These calculated values have been blurred a little, so none is exact

Formula; Symmetry; System; Theory; Remark; Result
α-quartz SiO2; P3221; complex of As at a Si site and interstitial O; approximate HSE06; -; E_C − ε(0/-1) 4.85 eV
zinc-blende InP; -; Zn on In's site next to Zn on In's site; approximate HSE06; the host may rearrange around Zn_In–Zn_In(0); transition level below conduction band (0/-2) 1.03 eV
wurtzite AlN; -; complex of substitutional Zn on the Al site and substitutional Mg on the Al site at nearest-neighbour separation; approximate HSE06; -; E_C − ε(0/-1) 4.83 eV
bixbyite Y2O3; -; Hf_Y-H_i pair; approximate HSE06; at or just beyond a band edge in HSE06; E_C − ε(-1/-2) -0.07 eV
4H-SiC; -; P on Si's site next to interstitial C; approximate HSE06; -; depth of the +1/0 level below the CBM 1.16 eV
wurtzite GaN; -; Al on the Ga sublattice directly beside the As-on-N substitution; approximate HSE06; -; depth of the +1/0 level below the CBM 2.33 eV
alpha-Al2O3; R-3c; silicon replacing an aluminum atom beside carbon substituting for aluminum; approximate HSE06; "C_Al–Si_Al(-2) has rearranged away from the named sites; the host may rearrange around C_Al–Si_Al(-2); C_Al–Si_Al(-3) has rearranged away from the named sites; the host may rearrange around C_Al–Si_Al(-3)"; -2/-3 transition level relative to the CBM (downward) 1.96 eV
InGaZnO4; P2/m; F occupying one O site in the first coordination shell of a single N atom replacing O, an ordered alloy; approximate HSE06; F_O–N_O(+4) may not be converged; +4/+3 level below the conduction band minimum 2.26 eV
zircon-type ZrSiO4; -; nearest-neighbour configuration of the H_i defect and the H interstitial; approximate HSE06; -; depth of the +2/0 level below the CBM 2.54 eV
diamond cubic Si; Fd-3m; N on Si's site next to interstitial O; approximate HSE06; -; depth of the +1/0 level below the CBM 0.67 eV
polar orthorhombic HfO2; Pca21; Sc on Hf's site next to Ti on Hf's site; approximate HSE06; -; transition level below conduction band (-2/-3) 0.46 eV
zinc-blende ZnSe; -; zinc vacancy; approximate HSE06; -; charge transition level (0/-1) below the conduction band minimum 1.86 eV
hexagonal La2O3; P-3m1; Al on La's site next to interstitial O; approximate HSE06; -; +1/0 transition level relative to the CBM (downward) 4.14 eV
Hf0.5Zr0.5O2 in hafnia's polar orthorhombic form, with Hf and Zr in alternate (001) planes; -; W_Hf-Y_Zr pair; approximate HSE06; -; ε(0/-1) measured down from the conduction band edge 1.71 eV
β-Ga2O3; C2/m; nearest-neighbor pair of a Zn atom occupying a Ga site and Zn at a Ga site; approximate HSE06; -; E_C − ε(-1/-2) 3.56 eV
baddeleyite (ZrO2); -; F interstitial directly beside La substituting for Zr; approximate HSE06; the host may rearrange around La_Zr–F_i(0); transition level below conduction band (0/-2) 3.23 eV